Estimates from a network trained on simulations for materials that may not exist (not first-principles results).

* LaCeMoSe7 (P-1): ML-HSE06 hybrid DFT estimated band gap 0.8 eV
* ZrRuF8 (C2/c): ML-HSE06 hybrid DFT estimated band gap 2.9 eV
* Li3Ca2PaSe6 (C2/m): an ML model of an optimally tuned hybrid with spin-orbit coupling estimated band gap 3.2 eV
* InSiP (Imm2): ML-HSE06 hybrid DFT estimated band gap 1.6 eV
* Np$_6$SnSe$_2$ (I4mm, tetragonal): ML-HSE06 hybrid DFT estimated band gap 0.0 eV
* Tl$_2$SnPuSe$_4$ (P2/m, monoclinic): ML-HSE06 hybrid DFT estimated band gap 0.0 eV
* Ce$_3$Y$_4$Ga$_8$BiO$_{32}$ (P1, triclinic): ML-HSE06 hybrid DFT estimated band gap 2.2 eV
* Na$_3$Si$_3$AsSO$_7$ (R3c, rhombohedral): ML-HSE06 hybrid DFT estimated band gap 4.5 eV
* BiCuP$_2$Te$_6$ (R$\bar{3}$, rhombohedral): ML-HSE06 hybrid DFT estimated band gap 1.2 eV
* AlGeCN (P3m1): ML-evGW0 estimated band gap 4.3 eV
* Nb2O2(SO4)3 (Pna21): ML-HSE06 hybrid DFT estimated band gap 4.6 eV
* TlCuHfS$_3$ (P2$_1$/m, monoclinic): ML-HSE06 hybrid DFT estimated band gap 1.6 eV
* Rb$_4$Re$_6$S$_{13}$ (C2/c, monoclinic): ML-HSE06 hybrid DFT estimated band gap 2.2 eV
* Y2Ga5Ag4As5Se11 (P-1): ML-DD-r²SCANH with spin-orbit coupling estimated band gap 1.4 eV
* Ti2CTe2 (P-3m1): ML-HSE06 hybrid DFT estimated band gap 0.0 eV
* Pb(H$_2$SO$_4$)$_2$(HSO$_4$)$_2$ (P2$_1$/c, monoclinic): ML-HSE06 hybrid DFT estimated band gap 6.9 eV